Rough figures, taken from calculations and perturbed at random

At the approximate r2SCAN level, cobalt migration by the interstitial mechanism in HfZrO4 (space group Pc) (ordered ferroelectric, charge 0, unpaired electrons: 1) shows a kinetic barrier to long-range diffusion (along [1 0 0]) of 2.09 eV. At the approximate r2SCAN level, the 0 state of He on interstitial sites in ZrSiO4 (space group I41/amd) (zircon-type) shows an energy barrier for diffusion (excluding formation) (along [0 0 1]) of 0.69 eV. According to approximate r2SCAN, La in interstitial configuration in charge state +3 in cubic BN (remark: In r2SCAN a form with the displaced host atom further from the guest, or the host further rearranged, lies up to 1.0 eV below the lowest compact form) has a migration barrier (in all three dimensions) of 4.09 eV. At the approximate r2SCAN level, migration of interstitial C in AlAs (space group F-43m) (zinc-blende, charge 0, unpaired electrons: 2) (remark: The search reached its limit of time before it had tried every likely hop, so a lower path is likelier than usual; If the spin changes on the way, to 0 unpaired electrons, the barrier in r2SCAN could be as low as 0.93 eV; If the spin changes on the way, to 0 unpaired electrons, the barrier in HSE06 could be as low as 0.80 eV) shows a migration barrier (in all three dimensions) of 1.85 eV. According to approximate r2SCAN, interstitial S, q = -2 in Y3Al5O12 (space group Ia-3d) (garnet) (remark: r2SCAN's barrier changed by +0.52 eV from the smaller supercell to the larger, so it may not be converged in the cell's size; In r2SCAN a form with the displaced host atom further from the guest, or the host further rearranged, lies up to 0.4 eV below the lowest compact form) has a long-range migration barrier (along [1 -1 -1]) of 2.25 eV. At the approximate r2SCAN level, diffusing H interstitials in Rh (space group Fm-3m) (fcc) shows a migration barrier (in all three dimensions) of 0.22 eV. At the approximate HSE06 level, Au migration by the interstitial mechanism in BeO (space group P63mc) (wurtzite, charge -1) (remark: In r2SCAN a form with the displaced host atom further from the guest, or the host further rearranged, lies up to 0.3 eV below the lowest compact form) shows a migration enthalpy (within the (0 0 1) plane) of 1.83 eV. According to approximate HSE06, P_int in the +1 charge state in SiC (3C, unpaired electrons: 2) (remark: If the spin changes on the way, to 0 unpaired electrons, the barrier in HSE06 could be as low as 2.20 eV) has an energy barrier for diffusion (excluding formation) (in all three dimensions) of 1.93 eV. At the approximate r2SCAN level, interstitial Ge [+2] in C (space group Fd-3m) (diamond-cubic) shows a migration energy (in all three dimensions) of 5.18 eV. At the approximate HSE06 level, N_int, q = -1 in Si (space group Fd-3m) (diamond-cubic) shows an energy barrier for diffusion (excluding formation) (in all three dimensions) of 0.59 eV. At the approximate r2SCAN level, the Ca_Al-V_Al pair carrying total charge -4 in θ-Al2O3 (remark: r2SCAN's barrier changed by +0.33 eV from the smaller supercell to the larger, so it may not be converged in the cell's size) shows a rate-limiting migration barrier (along [0 1 0]) of 3.27 eV. At the approximate r2SCAN level, Ta atom at an interstitial site carrying total charge +4 in ZnS (space group F-43m) (zinc-blende, unpaired electrons: 1) (remark: In r2SCAN a form with the displaced host atom further from the guest, or the host further rearranged, lies up to 0.2 eV below the lowest compact form) shows a migration barrier (in all three dimensions) of 1.53 eV. At the approximate r2SCAN level, interstitial Al diffusion in La2O3 (space group P-3m1) (hexagonal, charge +3) (remark: The lowest form distorts the whole of the smaller supercell, so paths through it had only the larger one's lighter search; The lowest form's or the saddle's largest moves, in the smaller cell and then in HSE06, add up to over 0.8 Å, so HSE06's value is less sure) shows a migration enthalpy (within the (0 0 1) plane) of 1.26 eV. According to approximate r2SCAN, B migration by the vacancy mechanism in GaSb (space group F-43m) (zinc-blende, on Ga's site, paired with a vacancy of Ga, charge -3) has an energy barrier for diffusion (excluding formation) (in all three dimensions) of 2.44 eV. According to approximate r2SCAN, vanadium migration by the interstitial mechanism in HfO2 (space group Pca21) (polar orthorhombic, charge +5) has a migration energy barrier along the [0 0 1] direction of 2.17 eV. At the approximate r2SCAN level, Zn on interstitial sites, q = 0 in Y2O3 (bixbyite) (remark: In r2SCAN a form with the displaced host atom further from the guest, or the host further rearranged, lies up to 0.4 eV below the lowest compact form) shows a migration barrier (in all three dimensions) of 0.71 eV. According to approximate HSE06, K_int, q = +1 in zinc-blende InP has a kinetic barrier to long-range diffusion (in all three dimensions) of 1.18 eV. At the approximate r2SCAN level, Co(i) [+3] in rutile GeO2 (remark: At the highest saddle the closed shell isn't the lowest electronic state; If the spin changes on the way, to 4 unpaired electrons, the barrier in r2SCAN in the smaller cell could be as low as 1.75 eV; If the spin changes on the way, to 2 unpaired electrons, the barrier in r2SCAN could be as low as 1.59 eV; If the spin changes on the way, to 2 unpaired electrons, the barrier in HSE06 could be as low as 1.46 eV) shows a migration enthalpy (along [1 -1 0]) of 2.76 eV. According to approximate r2SCAN, interstitially diffusing Br, q = -1 in wurtzite ZnO has a migration barrier (in all three dimensions) of 0.74 eV. At the approximate r2SCAN level, Nb migration by the vacancy mechanism in TiSi2 (space group Fddd) (C54, on Ti's site, paired with a vacancy of Ti) shows an activation energy for migration (in all three dimensions) of 5.2 eV. At the approximate r2SCAN level, O migration by the interstitial mechanism in GaN (space group P63mc) (wurtzite, charge 0) shows a migration barrier (within the (0 0 1) plane) of 1.77 eV. According to approximate r2SCAN, B migration by the interstitial mechanism in InGaZnO4 (space group P2/m) (ordered crystalline, charge +3) has a migration energy (along [0 1 0]) of 1.65 eV. According to approximate r2SCAN, interstitially diffusing He in charge state 0 in AlN (wurtzite) has a migration barrier (along [0 0 1]) of 1.84 eV. According to approximate r2SCAN, substitutional C on the O sublattice diffusing with a O vacancy in charge state 0 in litharge-type SnO has an energy barrier for diffusion (excluding formation) (within the (0 0 1) plane) of 1.08 eV.